Estimates, from a fitted model

Columns: ML-estimated transverse acoustic velocity [km/sec]; ML-estimated total thermal conductivity [W/(m K)]
AgLuGeSe₄ (Imma): 1.73 0.72
Sr₄F₆S: 2.86 2.3
Re0.66Fe0.34: 2.92 24
H2PbO2: 1.46 2.2
Tb₀.₉₅Ho₀.₀₅: 1.69 7.1
ErSb₂: 1.98 11
EuNi₀.₆₇Co₀.₃₃N (F4̄3m): 2.57 4.5
Pt₂Lu: 2.12 11
Mo₀.₆₈₂₅Ir₀.₂₂₇₅Se₂: 1.95 6.2
Cd₂GeS₄: 2.06 1.8
BaZrSb: 2.11 2.6
Hf₅Si₃: 2.95 18
CuCo₄Yb: 2.42 24
GaP0.92Si0.08: 3.61 21
F₂: 1.38 2.3
Y₂Li₂SiO₆: 3.96 2.9